Within ML-r²SCAN+rVV10, (HfO$_{2}$)$_{0.79}$(CaO)$_{0.185}$(Sc$_{2}$O$_{3}$)$_{0.026}$ glass (remark: a learned potential made the glass) is found to have a density of 8.2 g/cm³.